## non-crystalline Si₀.₈₁La₀.₁₉OxNy (N/(N+O) = 0.47)
ML-r2SCAN+rVV10 results
remark: a learned potential made the glass
formation energy per atom: -2.2 eV atom⁻¹

## interface of In₀.₀₆₂₅Ga₀.₉₃₇₅N with ZnO, coherently strained to (101̄0)-oriented GaN
ML-HSE06 + SOC results
remark: this method failed a lab check
conduction-band offset (second layer minus the first layer): -0.2 eV

## beta-Lu₂Si₂O₇, Ga-for-Lu substitution
ML-DD-RSH-CAM results
remark: further charges may be stable
(0/-) level relative to the valence band maximum: 6.8 eV

## Sr₂AlGeP in P2₁/m, monoclinic, Li-for-Sr substitution
ML-r2SCAN+rVV10 with HSE06 band edges results
remark: further charges may be stable
(0/-) level relative to the valence band maximum: 0.0 eV

## interface of In₀.₉₃₇₅Al₀.₀₆₂₅As₀.₁₂₅P₀.₈₇₅ with In₀.₁₂₅Al₀.₇₅Ga₀.₁₂₅As₀.₆₂₅Sb₀.₃₇₅, coherently strained to (001)-oriented InP
ML-HSE06 + SOC results
remark: this method failed a lab check
conduction-band offset (second layer minus the first layer): 0.7 eV

## La₄S₃I in P6₃/mmc, hexagonal
ML-r²SCAN results
estimated electronic band gap: 0.0 eV

## Rb₂Ga(WO₃)₆ in R3̄, rhombohedral
ML-HSE06 results
estimated electronic band gap: 0.1 eV

## BaPd2O2 in I41/amd, (001) surface, from the bulk band edges
ML-HSE06 results
E_vac − E_VBM: 4.3 eV

## Li2YScTe4 in P2/m, neutral Te vacancy, Te-rich
ML-r2SCAN+rVV10 results
formation energy: 3.7 eV

## non-crystalline In₀.₇₃Sn₀.₁₄Hf₀.₁₁Al₀.₀₂O₁.₆₂₅
ML-r2SCAN+rVV10 results
remark: a learned potential made the glass
mass per unit volume: 7.1 g/cm3

## crystalline Ni₃ZrN₄ on HfO₂, interfacial oxygen 2 nm⁻²
ML-r²SCAN results
remark: a learned potential made the glass; this method failed a lab check
EWF: 4.4 eV

## R-3m RbSmO2(0001) on F-43m InP(111)B
ML-r2SCAN+rVV10 results
remark: this method failed a lab check
ideal work of separation: 0.8 J/m^2

## Te(P₂S₆)₂ in I4₁/a, tetragonal, (110) facet, from the bulk band edges
ML-r²SCAN results
E_vac − E_VBM: 6.3 eV

## non-crystalline Hf₀.₇Y₀.₂₄La₀.₀₆O₁.₈₅
ML-r²SCAN results
remark: a learned potential made the glass
static k value: 20

## V₃Ir/Si(100) contact, with O segregation
ML-r2SCAN with HSE06 band edges results
remark: this method failed a lab check
Schottky barrier Φ_n: 0.5 eV

## interface of In₀.₂₅Al₀.₇₅N with In₀.₁₈₇₅Al₀.₆₂₅Ga₀.₁₈₇₅N, coherently strained to (0001)-oriented GaN
ML-HSE06 + SOC results
remark: this method failed a lab check
valence-band offset (first layer minus the second layer): 0.0 eV

## Mn₂FeIr₄Sn in Pmmn, orthorhombic, (010) facet
ML-RPBE results
DFT (RPBE) adsorption energy for O*: 0.4 eV

## monolayer SnS on Ir(111)
ML-r2SCAN+rVV10 results
unrelaxed work of separation W_sep: 1.9 J/m^2

## amorphous Al17In7S76
ML-r2SCAN+rVV10 results
remark: a learned potential made the glass
modulus of elasticity in tension: 23 GPa

## non-crystalline Ge₄₅Se₂₂Te₃₃
ML-r2SCAN+rVV10 results
remark: a learned potential made the glass
modulus of elasticity in tension: 26 GPa

## non-crystalline Ge₃₆Se₄₁Te₂₃
ML-r2SCAN+rVV10 results
remark: a learned potential made the glass
modulus of elasticity in tension: 20 GPa

## Ca₃Zn₂O₅ in P2₁/m, monoclinic
ML-r²SCAN results
estimated electronic band gap: 2.6 eV

## Ca4Ta6O19 in I23, Cl on O's site
an ML model of the study of a defect (r2SCAN, against HSE06's band edges) results
remark: further charges may be stable
defect formation energy (DFE) with E_F at the center of the band gap, under defect-favoring growth conditions: -1.2 eV

## InPO₄ in Cmcm, orthorhombic, Ni-for-In substitution
ML-HSE06 results
remark: further charges may be stable
(0/-) level relative to the valence band maximum: 1.1 eV